Machine-learning estimates, not calculations

ML-HSE06 gives substitutional phosphorus on the oxygen sublattice beside germanium on the zirconium site in monoclinic ZrO2 an energy released by the reaction Ge_Zr(0) + P_O(-1) → Ge_Zr–P_O(-1) of 1.53 eV.
ML-estimated HSE06 gives K in place of one Y atom beside a C_O substitution in bixbyite Y2O3 an association energy for C_O(+2) + K_Y(-2) → C_O–K_Y(0) of 1.99 eV.
ML-estimated HSE06 gives the nearest-neighbour pair of the Na interstitial and one As atom in place of a host Hf atom in monoclinic HfO2 (space group P21/c) a binding energy of the neutral pair of 3.14 eV.
ML-estimated HSE06 predicts that a pair made of calcium substituting for strontium and interstitial vanadium in antiferrodistortive strontium titanium trioxide has a binding energy (positive means attraction) for Ca_Sr^× + vanadium_i^• -> (Ca_Sr–vanadium_i)^• of 0.07 eV.